tetragonal ordered Sr3In0.8Al0.2 (No. 123) by ML-r2SCAN meta-GGA → heat of formation -0.25 eV/atom
orthorhombic Ta14NbFe (No. 65) by ML-r2SCAN meta-GGA → bulk modulus K 197 GPa
Ti3Cu4/ZnO(0001) interface by ML-r2SCAN with HSE06 band edges (remark: this method failed a lab check) → n-type SBH -0.68 eV
orthorhombic Y2MoO7 (No. 18) by ML-r2SCAN+rVV10 → effective mass of electrons 5.5 m_0
R-3m RbSmS2(10-14) deposited on F-43m BeS(110) by ML-r2SCAN+rVV10 with HSE06 band edges (remark: 4f levels left out) → valence band step from BeS to RbSmS2 0.71 eV
monoclinic Co6NiCuB4 (No. 6) by ML-r2SCAN meta-GGA → Drude plasma frequency 2.61 eV
monoclinic NiTi2V2N3(011) surface (No. 11) by ML-r2SCAN meta-GGA → surface energy 2.09 J m-2
a-Ga2O3-SnO2-ZnO-WO3 (22 mol% Ga2O3, 22 mol% ZnO and 18.3 mol% WO3, balance SnO2) by ML-r2SCAN+rVV10 (remark: a learned potential made the glass) → ΔEf -1.90 eV/atom
cubic NiAgSn (No. 217) by ML-PBEsol + spin-orbit coupling → resistivity ρ at 300 K 11.7 uOhm cm
Mn7Ba2I14 (P-3), (10-12) surface by ML-r2SCAN+U+rVV10 → surface energy 0.25 J m-2
tetragonal CrMn5Fe2(112) surface (No. 139) by ML-r2SCAN meta-GGA → DFT-r2SCAN adsorption energy of atomic oxygen -1.65 eV
tetragonal ordered In0.75Al0.25P (No. 123) by ML-r2SCAN+rVV10 → orientation-averaged linear expansion coefficient α(300 K) 9.1 ppm/K
a-In53Te35Ge12 by ML-r2SCAN+rVV10 (remark: a learned potential made the glass) → elastic modulus (E) 35.3 GPa
amorphous Ge25Sb14Se50S11 by ML-r2SCAN+D3 (remark: a learned potential made the glass) → predicted gap without tail states 1.71 eV
orthorhombic TiAl8Sb3C8 (No. 38), Al diffusion via vacancies, path: the easiest by ML-r2SCAN on a learned potential's paths → migration barrier Em 1.55 eV
P-3m1 SnS2(0001) deposited on R-3m RbLaS2(0001) by ML-r2SCAN+rVV10 with HSE06 band edges → valence band step from RbLaS2 to SnS2 -1.63 eV
Re(0001) in contact with baryte-type BaSO4(100) by ML-r2SCAN+rVV10 with HSE06 band edges → n-type SBH 3.21 eV
Rh3Se8/diamond(111) interface by ML-r2SCAN meta-GGA → interface energy per unit area 3.70 J m-2
LaScO3/NaTaO3 heterojunction, strained to GdScO3 (001) by an ML model of a dielectric-dependent hybrid + spin-orbit coupling (remark: this method failed a lab check) → valence band step from NaTaO3 to LaScO3 0.17 eV
a-Te46S34As20 by ML-HSE06 hybrid DFT (remark: a learned potential made the glass) → predicted gap without tail states 1.59 eV
I4/mmm La2O2Te(102) deposited on R-3m RbLaSe2(0001) by ML-r2SCAN+rVV10 with HSE06 band edges → valence band step from RbLaSe2 to La2O2Te -0.41 eV
GaAs0.8125P0.1875/In0.375Al0.1875Ga0.4375As heterojunction, strained to GaAs (001) by ML-HSE06 + spin-orbit coupling (remark: this method failed a lab check) → valence band step from In0.375Al0.1875Ga0.4375As to GaAs0.8125P0.1875 -0.10 eV
InAlSb2 (P-4m2), Sn on Sb's site by ML-HSE06 hybrid DFT (remark: further charges may be stable) → (0/-) defect level above the top of the valence band 0.10 eV
SiO2 (P3121), Al on Si's site, in the growth that favours it most by ML-r2SCAN with HSE06 band edges (remark: further charges may be stable) → formation energy with the Fermi level at midgap 0.44 eV
rhombohedral Mn9MoW2O18 (No. 146) by ML-r2SCAN+U → shear modulus G 48.1 GPa
Ag3AsS4 (Pmn21), N on S's site by ML-HSE06 hybrid DFT (remark: further charges may be stable) → (0/-) defect level above the top of the valence band 0.58 eV
triclinic Ti2Ta4W3 (No. 1) by ML-r2SCAN meta-GGA → bulk modulus K 210 GPa
tetragonal YTi2Ta (No. 123) by ML-r2SCAN meta-GGA → Drude plasma frequency 3.02 eV
Ni6CuZn5 (Immm), (001) surface by ML-r2SCAN meta-GGA → electron work function 4.63 eV
trigonal YMnLaO6 (No. 163) by ML-r2SCAN meta-GGA → heat of formation -2.73 eV/atom
RbTlOF5 (Cm) by ML-r2SCAN+U → hole effective mass 12.2 m_0
rhombohedral MgCN2 (magnesium cyanamide) (No. 166), Au at the Mg position (Au_Mg) by ML-r2SCAN with HSE06 band edges (remark: further charges may be stable) → (+/0) defect level above the top of the valence band 0.97 eV